Rough figures, taken from calculations and perturbed at random.

Note that the approximate HSE06 segregation energy (from the interior of Si) for Te in place of Ge or Si at the interface of Si0.5Ge0.5 on Si(110) (1.19×10¹⁴ per cm²) (remark: the alloy is an ordered stand-in) is about -0.01 eV.
For the segregation energy (from the interior of Si) for indium occupying Ge or Si lattice sites at the interface of germanium on (110)-oriented silicon (incorporated dose: 1.59x10^14 at/cm2), the approximate HSE06 value is -0.5 eV.
In the approximate HSE06 description of substitutional N on the As site at the In0.5Al0.5As/In0.5Ga0.5As(001) interface (incorporated dose: 1.44x10^14 at/cm2), the segregation energy (from the interior of In0.5Ga0.5As) is -0.7 eV.
For the segregation energy (from the interior of InP) of Sn incorporated on Al or In sites at the In0.5Al0.5As/InP(001) heterojunction interface (incorporated dose: 1.43x10^14 at/cm2), approximate r2SCAN yields about -0.14 eV.
The approximate r2SCAN segregation energy (from the interior of GaN) for F as an interstitial at the interface of Al0.25Ga0.75N on GaN(0001) (2.85×10¹⁴ per cm²) is -0.18 eV.
The short answer is that the approximate r2SCAN segregation energy (from the interior of In0.5Ga0.5As) for Zn incorporated on Ga or In sites at the In0.5Ga0.5As/InP(001) heterojunction interface (incorporated dose: 0.72x10^14 at/cm2) is -0.01 eV.
Approximate r2SCAN puts the segregation energy (from the interior of Al0.5Ga0.5As) for substitutional O on the As site at the Al0.5Ga0.5As/GaAs(001) interface (incorporated dose: 1.56x10^14 at/cm2) at -0.01 eV.
Note on Br as an interstitial at the interface of Si0.75Ge0.25 on Si(110) (1.19×10¹⁴ per cm²) (remark: another sort of site lies lower; the alloy is an ordered stand-in): segregation energy (from the interior of Si) with approximate r2SCAN is -0.11 eV.
